# Predictions of a model fitted to DFT (not simulated directly)

ML-r2SCAN+rVV10 with HSE06 band edges run on W(110) on SiC(11−20) (4H structure) finished: barrier height Φ_Bn = 1.4 eV
ML-r2SCAN meta-GGA run on Ti0.19Ge0.18Te0.59Se0.04 glass (remark: a learned potential made the glass) finished: DC dielectric constant = 24
ML-r2SCAN meta-GGA run on SiAlYOxNy glass (Si:Al:Y = 62:34:4, O:N = 61:39) (remark: a learned potential made the glass) finished: formation energy = -2.2 eV atom⁻¹
ML-r2SCAN meta-GGA run on Mn3Ni20W6 (space group Fm-3m) finished: plasma frequency = 2.1 eV
ML-HSE06 hybrid DFT run on (10-1)-oriented MnGe2Se4 surface (space group Cc), from the bulk band edges finished: ionization potential (IP) = 5.7 eV
ML-r2SCAN meta-GGA run on ZnAuF3 (space group R32) finished: bulk elastic modulus = 86 GPa
ML-HSEsol run on MgZn2Te3 (space group Imm2) finished: static relative permittivity = 9
ML-r2SCAN+rVV10 run on Ca7SrTh8Cl48 (space group P-3) finished: modulus of rigidity = 10 GPa
ML-r2SCAN meta-GGA run on Ag (space group Fm-3m), dilute Sn solute finished: enthalpy of dissolution of the solute from its elemental form = 0.0 eV
ML-r2SCAN meta-GGA run on (11-22)-oriented Y5Ge3O surface (space group P63/mcm) finished: WF = 3.2 eV
ML-r2SCAN+rVV10 with HSE06 band edges run on film of nickel tungstate (120) on LiRhO2(10-14) finished: VBM of the film relative to the substrate = -1.4 eV
ML-r2SCAN+rVV10 with HSE06 band edges run on film of silica(100) (P41212) on trigonal silica(10-11), fit 2 finished: VBM of the film relative to the substrate = 0.2 eV
ML-r2SCAN+rVV10 run on barium(110)/strontium molybdate(IV) (110) stack (remark: this method failed a lab check) finished: W_sep = 1.8 J/m2
ML-r2SCAN+rVV10 run on amorphous Hf80Ta10Mg10 oxide (remark: a learned potential made the glass) finished: density ρ = 9.0 g/cm^3
ML-r2SCAN+rVV10 with HSE06 band edges run on film of terbium arsenide (100) on antimony selenide (100) (remark: this method failed a lab check; 4f levels left out) finished: barrier height Φ_Bn = 0.2 eV
ML-r2SCAN meta-GGA run on La0.46Mg0.39Si0.15O1.38 glass (remark: a learned potential made the glass) finished: predicted energy gap including band tails = 4.0 eV
ML-r2SCAN meta-GGA run on Ag3Nb4O8 (space group P-1) finished: modulus of rigidity = 44 GPa
ML-r2SCAN meta-GGA run on crystalline MoTiC2 on amorphous ZrO2 (remark: a learned potential made the glass) finished: work per unit area to separate the interface without relaxation = 1.5 J/m2
ML-G0W0 with spin-orbit coupling run on Al2SiTe (space group I-42d) finished: predicted E_g = 1.7 eV
ML-HSE06 hybrid DFT run on KSbCl4 (space group C2/c) finished: predicted E_g = 4.1 eV
ML-r2SCAN+rVV10 with HSE06 band edges run on film of aluminum antimonide (111)B on boron arsenide (111)B finished: VBM of the film relative to the substrate = -0.4 eV
ML-DFT (PBEsol) run on Mg3Mn3Al2Pd9 (space group P-6) finished: predicted E_g = 0.0 eV
ML-r2SCAN+rVV10 run on (010)-oriented Cs2CdTiSe4 surface (space group Pc) finished: ionization potential (IP) = 4.7 eV
ML-r2SCAN meta-GGA run on NiPd14Au (space group Amm2) finished: predicted E_g = 0.0 eV
ML-r2SCAN meta-GGA run on Li5LaCoAsO4 (space group P312) finished: bulk elastic modulus = 85 GPa
ML-r2SCAN meta-GGA run on Ra2In2O5 (space group C2/m) finished: electronic part of the relative permittivity (ε_el) = 4.3
ML-r2SCAN+rVV10 run on amorphous Ge45Sn15Sb4Te36 (remark: a learned potential made the glass) finished: elastic modulus = 38 GPa
ML-r2SCAN meta-GGA run on ScTa3O6 (space group P-1) finished: effective mass (holes) = 1.5 m_0
ML-r2SCAN+rVV10 run on Ce2Pu6Hf2Te15Se5 (space group I4/mmm) finished: plasma frequency = 1.7 eV
ML-r2SCAN meta-GGA run on Cs2Ni3S4 (space group Fmmm) (remark: without LO-TO splitting) finished: highest phonon wavenumber at q = 0 (without LO–TO splitting) = 370 1/cm
ML-r2SCAN+rVV10 run on La2NiTe4 (space group Pbam) finished: formation energy = -1.3 eV atom⁻¹
ML-r2SCAN with HSE06 band edges run on RuSiO5 (space group P2), O vacancy, in the growth regime where the defect forms most readily (remark: further charges may be stable) finished: ΔH_f (E_F = E_VBM + E_g/2) = 1.0 eV